At the ML-r²SCAN with HSE06's shift level, amorphous Co86Si14 oxide (remark: a learned potential made the glass; this method failed a lab check) shows an estimated E_Tauc of 3.8 eV.